Surrogate-model predictions

Crystal, Method, Remark, Work of separation [J/m^2]
Ag(111) on LaInO3(001) (orthorhombic perovskite structure), ML-predicted r2SCAN+rVV10, this method failed a lab check: a work of adhesion's change between two substrates, 0.97
CoSn2(110) [I4/mcm]/ZrAl3(101) [I4/mmm], ML-predicted r2SCAN+rVV10, -, 2.37
TiIr3(111) [Pm-3m]/Sn(110) [I41/amd], ML-predicted r2SCAN+rVV10, -, 3.09
InTe(100) [Fm-3m]/PbF4(001) [I4/mmm], ML-predicted r2SCAN+rVV10, this method failed a lab check: work of separation, 1.41
V3B4(001) [Immm]/CsPbF3(100) [Pm-3m], ML-predicted r2SCAN+rVV10, this method failed a lab check: work of separation, 1.17
PbSe(111) [Fm-3m]/WSe2(0001) [P63/mmc], ML-predicted r2SCAN+rVV10, -, 0.28
Ti(10-10) [P63/mmc]/ZrB2(11-20) [P6/mmm], ML-predicted r2SCAN+rVV10, -, 4.8
ZrNi3(10-11) [P63/mmc]/MnF2(100) [P42/mnm], ML-predicted r2SCAN+rVV10, this method failed a lab check: work of separation, 1.92
Cu(100) [Fm-3m]/Th2N2Te(101) [I4/mmm], ML-predicted r2SCAN+rVV10, this method failed a lab check: work of separation, 1.22
Hf3Al3C5(0001) [P63/mmc]/Fe2B(101) [I4/mcm], ML-predicted r2SCAN+rVV10, -, 2.99
AgLaOS(001) [P4/nmm]/Al5C3N(0001) [P63/mmc], ML-predicted r2SCAN+rVV10, -, 1.33
Pt2B(0001) [P63/mmc]/Ni3Si(111) [Pm-3m], ML-predicted r2SCAN+rVV10, -, 3.71
AlF3(11−20) with a Sc(0001) overlayer, ML-predicted r2SCAN+rVV10, this method failed a lab check: a work of adhesion's change between two substrates, 1.33
CeO2(110) [Fm-3m]/SiC2N4(110) [Pn-3m], ML-predicted r2SCAN+rVV10, -, 0.62
PrH2(111) [Fm-3m]/RbLuO2(0001) [R-3m], ML-predicted r2SCAN+rVV10, this method failed a lab check: work of separation, 0.18
MoO2(001) [P42/mnm]/Ni2B(110) [I4/mcm], ML-predicted r2SCAN+rVV10, -, 2.44
P63/mmc Tl(10-11) on P6222 NbGe2(10-10), ML-predicted r2SCAN+rVV10, -, 1.44
LaPO4(010) with an Ag(111) overlayer, ML-predicted r2SCAN+rVV10, this method failed a lab check: a work of adhesion's change between two substrates, 0.51
LaRh(010) [Cmcm]/Co2B(101) [I4/mcm], ML-predicted r2SCAN+rVV10, -, 3.08
Pm-3m NbO(100) on P63/mmc AuSn(10-10), ML-predicted r2SCAN+rVV10, -, 2.66
PdGa(110) [P213]/LiPd(10-10) [P-6m2], ML-predicted r2SCAN+rVV10, -, 3.13
SiC(110) [F-43m]/LaYO3(100) [Pnma], ML-predicted r2SCAN+rVV10, -, 2.5
ThO2(111) with a Li(110) overlayer, ML-predicted r2SCAN+rVV10, this method failed a lab check: a work of adhesion's change between two substrates, 0.74
TaN-terminated Ta2N(10−11) with a Bi(0001) overlayer, ML-predicted r2SCAN+rVV10, "this method has passed no lab check, and failed one on pairs that react", 1.32